Estimates for ideal, clean interfaces

bcc W(111) grown on TiB<sub>2</sub>(0001); surrogate r2SCAN+rVV10; work per unit area to separate the interface into two free surfaces 5.02 J/m2